Approximate values from a learned model for materials that may not exist (not first-principles results)

With ML-r2SCAN with HSE06 band edges, we obtain for AlN (000-1) covered by SrVO3 (remark: this method failed a lab check) an n-SBH of 4.3 eV.
Calculations on GaN (0001) covered by PdSn with ML-r2SCAN with HSE06 band edges (remark: this method failed a lab check) yield an n-SBH of 1.0 eV.
With ML-r2SCAN with HSE06 band edges, we obtain for AlGaN2 (10-10) covered by ZrMo2 (remark: this method failed a lab check) an n-SBH of 1.6 eV.
With ML-r2SCAN with HSE06 band edges, we obtain for PtGa2 on β-Ga2O3(-201) (remark: this method failed a lab check) an n-SBH of 0.5 eV.
With ML-r2SCAN with HSE06 band edges, we obtain for PdSn4 on c-BN(110) (remark: this method failed a lab check) an n-SBH of 2.3 eV.
Calculations on AlN (0001) covered by IrSi with ML-r2SCAN with HSE06 band edges (remark: this method failed a lab check) yield an n-SBH of 3.1 eV.
With ML-r2SCAN with HSE06 band edges, we obtain for Ga2AsSb (001) covered by Ni3Ge (remark: this method failed a lab check) an n-SBH of 0.2 eV.
With ML-r2SCAN with HSE06 band edges, we obtain for CaSi on AlSb(001) (remark: this method failed a lab check) an n-SBH of 0.7 eV.
With ML-r2SCAN with HSE06 band edges, we obtain for β-Ga2O3 (001) covered by LaIr5 (remark: this method failed a lab check) an n-SBH of 0.4 eV.
Calculations on AlGaN2 (0001) covered by Pd2Si with ML-r2SCAN with HSE06 band edges (remark: this method failed a lab check) yield an n-SBH of 1.9 eV.
Calculations on BeTe (001) covered by Ni3Sb with ML-r2SCAN with HSE06 band edges (remark: this method failed a lab check) yield an n-SBH of 1.9 eV.
With ML-r2SCAN with HSE06 band edges, we obtain for ScSi on AlN(0001) (remark: this method failed a lab check) an n-SBH of 2.1 eV.
With ML-r2SCAN with HSE06 band edges, we obtain for AlGaAs2 (110) covered by La2Ni3 (remark: this method failed a lab check) an n-SBH of 0.8 eV.
Calculations on O-terminated diamond (110) covered by ScSi with ML-r2SCAN with HSE06 band edges (remark: this method failed a lab check) yield an n-SBH of 2.8 eV.
With ML-r2SCAN with HSE06 band edges, we obtain for InAlP2 (110) covered by Hf4CuSi4 (remark: this method failed a lab check) an n-SBH of 0.9 eV.
Calculations on Si (111) covered by ScRe2, with interfacial In with ML-r2SCAN with HSE06 band edges (remark: this method failed a lab check) yield an n-SBH of 0.4 eV.
With ML-r2SCAN with HSE06 band edges, we obtain for diamond (111) covered by La5Si3 (remark: this method failed a lab check) an n-SBH of 4.0 eV.
Calculations on Ge (001) covered by Mo3Si with ML-r2SCAN with HSE06 band edges (remark: this method failed a lab check) yield an n-SBH of 0.6 eV.
Calculations on Si (001) covered by VPd2 with ML-r2SCAN with HSE06 band edges (remark: this method failed a lab check) yield an n-SBH of 0.6 eV.
With ML-r2SCAN with HSE06 band edges, we obtain for AlN (0001) covered by ZrPd3 (remark: this method failed a lab check) an n-SBH of 2.9 eV.
Calculations on Si (110) covered by Ta2Co with ML-r2SCAN with HSE06 band edges (remark: this method failed a lab check) yield an n-SBH of 0.5 eV.
With ML-r2SCAN with HSE06 band edges, we obtain for diamond (111) covered by Ga (remark: this method failed a lab check) an n-SBH of 4.3 eV.
Calculations on In2AsP (001) covered by VIr with ML-r2SCAN with HSE06 band edges (remark: this method failed a lab check) yield an n-SBH of 0.0 eV.
With ML-r2SCAN with HSE06 band edges, we obtain for AlGaAs2 (001) covered by CaAg (remark: this method failed a lab check) an n-SBH of 0.5 eV.